Output of a DFT surrogate for known or invented materials (not first-principles results):

With ML-r2SCAN with HSE06 band edges, we obtain for the point defect Al_Sb in cubic Al3Na3Sb4 [No. 220] (in the growth that favours it most) (remark: further charges may be stable) an energy of defect formation with the Fermi level at the gap centre of 1.64 eV.
Calculations on orthorhombic AcO7TaY2 [No. 63] with ML-HSE06 yield a predicted band gap of 5.11 eV.